ML-r²SCAN+rVV10 predicts that the (101) surface plane of Sr2BaGe2O7 in P-421m has a specific surface energy of 0.98 J m⁻².
ML-r²SCAN+rVV10 predicts that the (11-1) surface plane of In4SbS8 in Cm has a specific surface energy of 0.29 J m⁻².
ML-GGA-PBEsol predicts that the (110) surface plane of Na3Tl2Ga3Hg6Po17 in Pm has a specific surface energy of 0.19 J m⁻².
ML-r²SCAN gives the (001) surface of MgPt2C6 in F222 a specific surface energy of 0.81 J m⁻².